Machine-learning estimates, not calculations

C (space group Fd-3m), H on C's site next to interstitial H
functional: ML-estimated HSE06
remark: shallow levels aren't counted
transition level above valence band (0/-1): 2.65 eV

4H-carborundum, substitutional platinum impurity at the carbon site complexed with a substitutional iron impurity at the silicon site
functional: estimated HSE06
remark: shallow levels aren't counted
transition level above valence band (0/-1): 2.18 eV

monoclinic hafnium dioxide, sodium interstitial complexed with a substitutional sulfur impurity at the oxygen site
functional: estimated HSE06
remark: shallow levels aren't counted
transition level above valence band (+7/+5): 0.75 eV

theta-aluminium oxide, substitutional yttrium impurity at the aluminum site complexed with a substitutional barium impurity at the aluminum site
functional: ML-estimated HSE06
remark: shallow levels aren't counted
transition level above valence band (+1/0): 1.14 eV

beta-trisilicon tetranitride (space group P6_3/m), substitutional lithium impurity at the silicon site complexed with a substitutional indium impurity at the silicon site
functional: ML-HSE06
remark: shallow levels aren't counted
transition level above valence band (+1/0): 0.3 eV

wurtzite ZnO (space group P63mc), Be on Zn's site next to Sr on Zn's site
functional: ML-predicted HSE06
remark: shallow levels aren't counted
transition level above valence band (+1/0): 0.29 eV

2H-MoS2 (space group P63/mmc), C on S's site next to interstitial N
functional: ML-estimated HSE06
remark: shallow levels aren't counted
transition level above valence band (0/-1): 0.65 eV

ZrSiO4 (space group I41/amd), I on O's site next to La on Si's site
functional: estimated HSE06
remark: shallow levels aren't counted
transition level above valence band (+2/+1): 1.35 eV

HfZrO4 (space group Pc), La on Zr's site next to Ti on Zr's site, an ordered alloy
functional: estimated HSE06
remark: shallow levels aren't counted
transition level above valence band (+2/+1): 0.42 eV

hexagonal gallium mononitride, lithium interstitial complexed with a substitutional germanium impurity at the gallium site
functional: ML-predicted HSE06
remark: shallow levels aren't counted
transition level above valence band (+2/0): 3.19 eV

hexagonal lanthanum(III) oxide (space group P-3m1), substitutional molybdenum impurity at the lanthanum site complexed with a substitutional carbon impurity at the lanthanum site
functional: estimated HSE06
remark: shallow levels aren't counted
transition level above valence band (-2/-3): 4.01 eV

indium gallium zinc oxide (InGaZnO4) (space group P2/m), substitutional phosphorus impurity at the indium site complexed with a substitutional aluminum impurity at the gallium site, ordered arrangement of the alloy atoms
functional: ML-estimated HSE06
remark: shallow levels aren't counted
transition level above valence band (+2/0): 2.79 eV

cubic indium monophosphide (space group F-43m), cobalt interstitial complexed with a missing indium atom
functional: estimated HSE06
remark: shallow levels aren't counted
transition level above valence band (+2/0): 0.02 eV

cuprite dicopper oxide, substitutional lanthanum impurity at the copper site complexed with a substitutional fluorine impurity at the oxygen site
functional: ML-estimated HSE06
remark: shallow levels aren't counted
transition level above valence band (0/-1): 2 eV

hafnon (hafnium(IV) silicate), manganese interstitial complexed with a substitutional niobium impurity at the silicon site
functional: surrogate HSE06
remark: shallow levels aren't counted
transition level above valence band (+4/+3): 1.33 eV

zinc-blende boron nitride, vanadium interstitial complexed with a substitutional oxygen impurity at the nitrogen site
functional: ML-estimated HSE06
remark: shallow levels aren't counted
transition level above valence band (+1/0): 3.88 eV